ML-DFT-r2SCAN gives a pair of Ag_Se and Se_Ag antisite defects in Y6P3Se2Ag (C2/m, #12) (charge: 0) an energy to exchange two nearby atoms of 1.76 eV.
ML-r²SCAN+rVV10 gives a pair of Zn_Te and Te_Zn antisite defects in ZnTe2 (P-3m1, #164) (charge: 0) an energy to exchange two nearby atoms of 1.36 eV.